Rough figures, taken from calculations and perturbed at random.

According to approximate r2SCAN, the energy barrier for three-dimensional migration for migration of the Br interstitial in zinc-blende GaAs (q = +1) equals 1.07 eV.
Modelling the complex formed by a F-for-O substitution and a missing O atom (FO–VO) in alpha-Al$_{2}$O$_{3}$ (remark: F_O–v_O(-2) has rearranged away from the named sites; at or just beyond a band edge in HSE06) with approximate PBE0, one finds that the E(3-/2-) - E$_{VBM}$ is 8.5 eV.
For Al alloyed with Y (T = 600 K), we find the approximate r2SCAN grain boundary segregation free energy to be -0.90 eV.
Note that the approximate HSE06+SOC electron barrier from GaAs$_{0.875}$P$_{0.125}$ into Al$_{0.9375}$Ga$_{0.0625}$As for the GaAs$_{1-x}$P$_{x}$ (x = 0.125)–Al$_{x}$Ga$_{1-x}$As (x = 0.9375) heterointerface, coherently strained to (001)-oriented Al$_{0.9375}$Ga$_{0.0625}$As is about -0.1 eV.
Result for Ge on Ga's site next to a vacancy of O in β-Ga2O3 (C2/m), approximate HSE06 level, complex binding energy for neutral pair from neutral constituents (isolated defects minus complex): 0.8 eV.
Applied to the complex formed by a F-for-O substitution and a Mg-for-Sc substitution (FO–MgSc) in cubic Sc$_{2}$O$_{3}$ (remark: a level of F_O–Mg_Sc(-2) may be missing), approximate HSE06 gives the metastable E$_{CBM}$ - E(2-/1-) as 0.22 eV.
For the complex binding energy for V$_{\mathrm{O}}$ (q = +2) + V$_{\mathrm{Y}}$ (q = +1) → (V$_{\mathrm{O}}$–V$_{\mathrm{Y}}$) (q = +3) (isolated defects minus complex) of the complex formed by a missing O atom and a missing Y atom (VO–VY) in cubic Y$_{2}$O$_{3}$ (remark: the host may rearrange around v_O–v_Y(+3); the host may rearrange around v_Y(+1)), approximate r2SCAN yields 1.12 eV.
Checked the approximate r2SCAN energy barrier for three-dimensional migration for migration of the Ti interstitial in rhombohedral AlLaO$_{3}$ (q = +4) (remark: In r2SCAN a form with the displaced host atom further from the guest, or the host further rearranged, lies up to 0.3 eV below the lowest compact form) and got 1.82 eV.
The interfacial segregation energy relative to bulk Al$_{0.25}$Ga$_{0.75}$N that approximate r2SCAN assigns to Ge in place of Al or Ga at the interface of Al0.25Ga0.75N on GaN(0001) (0.95×10¹⁴ per cm²) is about -0.1 eV.
Checked the approximate r2SCAN+rVV10 with HSE06 band edges hole barrier from SbI$_{3}$ into WSe$_{2}$ for a WSe$_{2}$/SbI$_{3}$ heterobilayer (remark: this method failed a lab check: barrier for holes) and got about -0.49 eV.
